# Neural-network predictions

Formula & Symmetry & Case & Theory & Remark & Ionization energy [eV] \\
\hline
Ba2TbCl7 & #14 & (102) facet, from the bulk band edges & ML-r²SCAN+rVV10 & 4f levels left out & 7.62 \\